| Compound | Symmetry | Method | Ranganathan–Ostoja-Starzewski anisotropy index |
|---|---|---|---|
| Al₁₄Be₇MnMg₄S₁₂O₂₁ | P2₁, #4 | ML-r²SCAN+rVV10 | 0.260 |
| Pt₂ZrTh₆S₁₈ | Cmmm, #65 | ML-r²SCAN+rVV10 | 0.59 |
| Cd₂Pt₂S₇ | Imm2, #44 | ML-r²SCAN+rVV10 | 1.75 |
| CrSc3Zn2 | P4/mmm | ML-r2SCAN | 0.86 |
| Mg2Ga2Te5 | P-3m1 | ML-r²SCAN+rVV10 | 0.88 |
| BaMg4Si12 | Im-3 | ML-r2SCAN | 0.144 |
| GaCuSc₂ | P6₃/mmc, #194 | ML-r2SCAN | 0.30 |
| Ti₃Mg₂LiSb₂P | Cm, #8 | ML-r2SCAN | 0.36 |
| Ta₇Sc₃Mg₈N₁₈ | P2, #3 | ML-r2SCAN | 0.066 |
| Au₃PtNi₄ | Fmmm, #69 | ML-r2SCAN | 0.96 |
| Co₃Y₆CaBa₄O₁₆ | Im-3m, #229 | ML-r2SCAN | 0.165 |
| CaCl₄ | P2₁2₁2₁, #19 | ML-r²SCAN+U | 1.22 |
| GeSe | Fm-3m, #225 | ML-r²SCAN+rVV10 | 1.39 |
| Y₂Cu₂Ge₃Sb₄Pt₄ | P4mm, #99 | ML-r2SCAN | 0.65 |
| PtRuMgY | P4mm, #99 | ML-r2SCAN | 0.222 |
| Sn₄Zn₂Ba₃ | R3, #146 | ML-r2SCAN | 0.242 |
| Ca₅SbSe₄ | I4/mmm, #139 | ML-r²SCAN+rVV10 | 0.62 |
| InPt2Ga | Fm-3m | ML-r2SCAN | 9.8 |
| Co₂AgF₁₂ | P-1, #2 | ML-r²SCAN+U+rVV10 | 2.24 |
| Ag₃PdBa₂Ge₄ | P-4m2, #115 | ML-r2SCAN | 0.35 |
| Al₅Mg₂Y | I4/mmm, #139 | ML-r2SCAN | 0.149 |
| Sn₅Ru₂Sc₄ | P2/m, #10 | ML-r2SCAN | 0.40 |
| Hg₃Te₂S | Cc, #9 | ML-r²SCAN+rVV10 | 1.24 |
| UMn₂CdO₆ | Ibca, #73 | ML-r²SCAN+U | 0.32 |